Please note that all values here are machine-learned estimates of the indicated method's results, not actual calculations or measurements. Some random noise has been added.

With ML-estimated HSE06, the association energy for neutral pair from neutral constituents (positive means attraction) for the niobium-vacancy pair (Nb_{i}–V_{N}) in GaN is 2.70 eV.
The binding energy (neutral pair from neutral constituents, isolated defects minus complex) that ML-estimated HSE06 assigns to a silicon substitutional on fluorine neighboring zinc in an interstitial position in cubic CaF2 (Fm-3m) is 2.51 eV.
Estimated binding energy of the complex (positive means attraction) for neutral pair from neutral constituents for Bi on P's site next to Ni on Ga's site in zinc-blende GaP (F-43m) (ML-estimated HSE06): about 0.5 eV.
For Bi on Al's site next to Fe on Al's site in zinc-blende AlAs (F-43m), the association energy for neutral defects (isolated defects minus complex) at the ML-estimated HSE06 level of theory is 1.0 eV.
Estimated pairing energy (energy released on pairing) for neutral defects for the (As_Si–S_O) defect complex in ZrSiO4 (#141) (ML-estimated HSE06): -0.2 eV.
Applied to F at the O position next to Li in an interstitial position (F_O–Li_i) in monoclinic hafnium oxide, ML-estimated HSE06 gives the binding energy of the complex for neutral defects (energy cost of separating the pair) as 0.4 eV.
For a system consisting of the C-Al pair (C_{Se}–Al_{W}) in 2H-tungsten diselenide, the ML-estimated HSE06 binding energy of the complex for neutral pair from neutral constituents (positive means attraction) is about 0.8 eV.
The pair binding energy (positive if bound) for neutral pair from neutral constituents obtained with ML-estimated HSE06 for the bismuth–sulfur complex (Bi_F–S_i) in cubic calcium fluoride is 4.7 eV.
Note that the ML-estimated HSE06 complex binding energy (positive if bound) for neutral pair from neutral constituents for the nickel-vacancy pair (Ni$_{Be}$–Vac$_{O}$) in wurtzite beryllium monoxide (P6$_{3}$mc) is 2.5 eV.
As for a substitutional Li impurity at the Al site adjacent to Ti in an interstitial position in corundum (Al₂O₃), the binding energy of the complex (neutral pair from neutral constituents, positive = bound) with ML-estimated HSE06 comes out at 10.4 eV.
Within the ML-estimated HSE06 approximation, the pairing energy for neutral defects (positive means attraction) for an interstitial vanadium atom adjacent to an interstitial Pd atom in tetragonal strontium titanate takes the value 0.8 eV.
The predicted binding energy (positive if they attract) (between neutral defects) for a Ta substitutional on Si next to Li in an interstitial position in 3C-silicon carbide, using ML-estimated HSE06, is 0.5 eV.
Within ML-estimated HSE06, the binding energy of the complex (neutral pair from neutral constituents, positive means attraction) for Pt at the Sr position adjacent to Ba at the Sr position in tetragonal SrTiO3 comes to 0.23 eV.
At the ML-estimated HSE06 level, the binding energy of the complex (energy released on pairing) for neutral defects for the complex formed by an oxygen vacancy and an interstitial nickel atom (V$_\text{O}$–Ni$_\text{i}$) in anatase TiO$_{2}$ is 0.6 eV.
The ML-estimated HSE06 functional places the neutral binding energy (referenced to the two isolated neutral defects, positive if pairing is favoured) for a pair of adjacent defects in MoSe2 monolayer comprising a single Hf atom replacing Mo and the vanadium-on-Mo substitution at about 1.1 eV.
Property: binding energy (positive if they attract) (between neutral defects); system: an In–Pt defect pair (In_Sn–Pt_i) in α-tin monoxide (No. 129); ML-estimated HSE06 value: 0.8 eV.
Our ML-estimated HSE06 estimate of the association energy (neutral defects, positive = bound) for a complex of a cobalt dopant on a germanium site and a lanthanum dopant on a germanium site (Co_Ge–La_Ge) in tetragonal GeO₂ is 0.4 eV.
The table lists the ML-estimated HSE06 pairing energy for neutral pair from neutral constituents (isolated defects minus complex) for a pair made of Ge on the Ti site and interstitial Cr in rutile titania as about 0.37 eV.
